Estimates for ideal, clean interfaces

- As(0001)/Sr2Ru3O10(100): ML-predicted r2SCAN+rVV10 work of separation 0.36 J/m²
- Ta3B2(110)/MgSe2(110): ML-predicted r2SCAN+rVV10 (remark: this method failed a lab check: work of separation) work of separation 3.42 J/m²
- Ba2Nb5O9(001)/LaYO3(100): ML-predicted r2SCAN+rVV10 (remark: this method failed a lab check: work of separation) work of separation 1.21 J/m²
- Immm Sr2PdO3(001) on Pnma MoO3(100): ML-predicted r2SCAN+rVV10 work of separation 0.86 J/m²
- PdAs2(110)/ScB2(10-11): ML-predicted r2SCAN+rVV10 work of separation 2.29 J/m²
- Fm-3m Au(110) on Im-3m W(110): ML-predicted r2SCAN+rVV10 work of separation 3.66 J/m²
- Ce(001) on wolframite-type InTaO4(−111): ML-predicted r2SCAN+rVV10 (remark: this method failed a lab check: a work of adhesion's change between two substrates) work of separation 2.87 J/m²
- LiZnP(110)/LaInO3(100): ML-predicted r2SCAN+rVV10 work of separation 1.37 J/m²